Output of a DFT surrogate (not first-principles results).

| Compound | Theory | Result |
|---|---|---|
| cubic SrZrO3 (110)/tetragonal Bi2O2Te (112) heterostructure | ML-r2SCAN+rVV10 with HSE06 band edges | valence band step from Bi2O2Te to SrZrO3 -2.5 eV |
| rock-salt LuN (100)/cation-ordered rock-salt Li3NbO4 (110) heterostructure | ML-r2SCAN+rVV10 with HSE06 band edges | valence band step from Li3NbO4 to LuN 3.4 eV |